Neural-network predictions for real and hypothetical materials (not simulated directly).

Calculations on Ag₂Ga₂TeS₃ (space group C2) with ML-HSE06 yield a predicted band gap of 1.9 eV.
With ML-r²SCAN+rVV10 with HSE06 band edges, we obtain for 1L-SnSe₂ on an Y(101̄0) electrode (remark: this method failed a lab check) an Ec − EF at the interface of 0.2 eV.
With ML-r²SCAN+rVV10, we obtain for K₆ZnAs₂Te (space group R3̄m) an electron effective mass of 0.3 m₀.
Calculations on H₂TeI₂ (space group R3̄m) with ML-r²SCAN+rVV10 yield an electron effective mass of 0.3 m₀.
Calculations on monolayer SnSe2 on Al(111) with ML-r²SCAN+rVV10 yield an unrelaxed work of separation W_sep of 4.9 J/m^2.
With ML-r2SCAN, we obtain for Na₂La₆Gd₂Al₂O₁₅ (space group P6₃mc) a compression modulus of 115 GPa.
Calculations on monolayer SnO on HfTe2 with ML-r²SCAN+rVV10 with HSE06 band edges (remark: this method failed a lab check) yield an Ec − EF at the interface of 2.6 eV.
Calculations on the (11-20) surface of Ca4Fe3Se3S4 (space group P-31c) with ML-r²SCAN+rVV10 yield a VBM depth below vacuum of 4.1 eV.
Calculations on CoSi(111) on top of LaB₆(111) with ML-r²SCAN+rVV10 (remark: this method failed a lab check) yield an interfacial work of separation of 2.6 J/m^2.
Calculations on SnPo₃O₈ (space group Ia3̄) with ML-HSE06 (remark: without LO-TO splitting) yield a highest-frequency Γ mode without LO–TO splitting of 730 1/cm.
With ML-HSE06, we obtain for Bi2ScZrVO9 (space group Cm) a predicted band gap of 3.4 eV.
With ML-r²SCAN+rVV10, we obtain for Cu₃Nb₂N₃S (space group Cmcm) a formation energy from the elements of -0.6 eV atom⁻¹.
Calculations on Na11Zr24N36 (space group Pmmm) with ML-r2SCAN yield a formation energy from the elements of -1.6 eV atom⁻¹.
With ML-r²SCAN+rVV10, we obtain for amorphous As22P42Ge36 (remark: a learned potential made the glass) a formation energy of 0.1 eV atom⁻¹.
Calculations on Li₃RhO₄ (space group P2₁) with ML-HSE06 yield an electronic dielectric constant of 6.0.
Calculations on O migration by the vacancy mechanism in CdTi2O5 (space group Cmcm) (charge: -2, path: the easiest) with ML-HSE06 on a learned potential's paths yield a migration barrier Em of 0.7 eV.